Machine-learning estimates, not calculations

pyrite-type PdSb2 (111)/rhombohedral Sr3P2O8 (0001) interface by estimated r²SCAN+rVV10 (remark: this method failed a lab check: work of separation) → work of separation W_sep 0.67 J/m2
tetragonal ZrSiS (001)/body-centered cubic Mo (100) interface by estimated r²SCAN+rVV10 → work of separation W_sep 2.53 J/m2
tetragonal MoSi2 (110)/trigonal La2O3 (0001) interface by estimated r²SCAN+rVV10 (remark: this method failed a lab check: work of separation) → work of separation W_sep 1.14 J/m2
tetragonal Ba2Nb5O9 (001)/WC-type ZrTe (10-10) interface by estimated r²SCAN+rVV10 → work of separation W_sep 0.96 J/m2
tetragonal Sn (101)/tetragonal Nb21S8 (100) interface by estimated r²SCAN+rVV10 → work of separation W_sep 2.21 J/m2
α-GaGeTe (0001)/hexagonal InN (0001)A interface by estimated r²SCAN+rVV10 → work of separation W_sep 0.53 J/m2
Pnma TiB(001) on I-42d MgSiAs2(101) by estimated r²SCAN+rVV10 (remark: this method failed a lab check: work of separation) → work of separation W_sep 2.46 J/m2
Fm-3m TbN(100) on C2/c NdB3O6(10-1) by estimated r²SCAN+rVV10 → work of separation W_sep 1.29 J/m2
Fm-3m RbF(100) on R-3m TlBiS2(01-12) by estimated r²SCAN+rVV10 → work of separation W_sep 0.22 J/m2
orthorhombic ZnGeN2 (100)/triclinic HfZrO4 (101) [baddeleyite (-101)] interface by estimated r²SCAN+rVV10 → work of separation W_sep 2.22 J/m2
hexagonal ZnO (11-20)/α-B6O (01-12) interface by estimated r²SCAN+rVV10 → work of separation W_sep 3.21 J/m2
R-3m Bi2Se3(0001) on P42/nmc HfO2(101) by estimated r²SCAN+rVV10 → work of separation W_sep 0.29 J/m2
orthorhombic perovskite YScO3 (100)/monoclinic LaTaO4 (100) interface by estimated r²SCAN+rVV10 → work of separation W_sep 1.54 J/m2
Cu3Au (111)/tetragonal zirconia-type ZrO2 (001) interface by estimated r²SCAN+rVV10 (remark: this method failed a lab check: a work of adhesion's change between two substrates) → work of separation W_sep 0.83 J/m2
fluorite-type PtIn2 (110)/hexagonal NbAu2 (10-11) interface by estimated r²SCAN+rVV10 → work of separation W_sep 2.56 J/m2
orthorhombic PdGe (011)/rhombohedral Sr2NI (0001) interface by estimated r²SCAN+rVV10 (remark: this method failed a lab check: work of separation) → work of separation W_sep 0.31 J/m2